Machine-learning estimates, not calculations

rhombohedral NaInS2(10-14) grown on orthorhombic PdS2(001) by surrogate r2SCAN+rVV10 => work of separation 0.46 J/m²
Os(0001)/Na2O(110) (antifluorite type) interface by surrogate r2SCAN+rVV10 (remark: this method failed a lab check: a work of adhesion's change between two substrates) => work of separation 1.19 J/m²